Output of a DFT surrogate for known or invented materials (not first-principles results).

compound	space group	functional	lattice vibrational free energy at 600 K [meV per atom]
SrCu₂S₂	I4₁/amd	ML-r2SCAN+rVV10	-172
RbInCrCl₆	C2	ML-r2SCAN+U+rVV10	-186
TaAs	I4₁md	ML-DFT (r2SCAN)	-136
InGaCu2B4S8	P21	ML-DFT (r2SCAN)	-69
Cs₂K₄Lu₂NbSb₃O₁₆	P1̄	ML-DFT (r2SCAN)	-85
C₁₄H₂₁N₃OS	P1̄	ML-r2SCAN+rVV10	141
ZrTi₂Si₃	P4₂/nnm	ML-DFT (r2SCAN)	-75
Y₃WN₅	C2/m	ML-DFT (r2SCAN)	-53
HfP₂S₆	P4₂/m	ML-DFT (r2SCAN)	-102
MnAsTe₄	C2/m	ML-r2SCAN+rVV10	-217
Ni3BMoPt2Rh	Cmc21	ML-DFT (r2SCAN)	-129
Li₂Ge₂S₅	C2/c	ML-r2SCAN+rVV10	-112
ZnBeSe₂	Pna2₁	ML-DFT (r2SCAN)	-118
RbSbO₃	R3̄m	ML-r2SCAN+rVV10	-65
TlZr₂Br₇	P2/c	ML-r2SCAN+U+rVV10	-233
Sr₂YPtO₆	P2₁/c	ML-DFT (r2SCAN)	-81
CuHf₂As₃	Cc	ML-r2SCAN+rVV10	-170
Y₃Co₃Cu₃Ag₄Pd₂	P2/m	ML-DFT (r2SCAN)	-187
Na₆Y₂FeCu₄O₁₂	Cmc2₁	ML-r2SCAN+U	-74
Al₂ZnTiO₆	P2₁/c	ML-DFT (r2SCAN)	-12
RbMnF₃	I4/mcm	ML-r2SCAN+U	-142
Sr₅GaAg₃Bi₄As	Pnma	ML-r2SCAN+rVV10	-248
KY₅Se₈	C2/m	ML-DFT (r2SCAN)	-193
Sr₂GeSe₂O₂	Ama2	ML-r2SCAN+rVV10	-136
PdSb₂Se₄	P1̄	ML-r2SCAN+rVV10	-205
In7GeIrO8	F-43m	ML-DFT (r2SCAN)	-95
Cu₃P₂Se₈	P3̄m1	ML-r2SCAN+rVV10	-179
InGaF₆	P3̄1c	ML-DFT (r2SCAN)	-78
K₃FeCoSb₃Se₁₀	P1̄	ML-DFT (r2SCAN)	-214
LaW6Se8	R-3	ML-DFT (r2SCAN)	-161
AgBGeTe₄	I4̄	ML-r2SCAN+rVV10	-187
Zn₂Mn₂OSe₂F₂	I4/mmm	ML-DFT (r2SCAN)	-146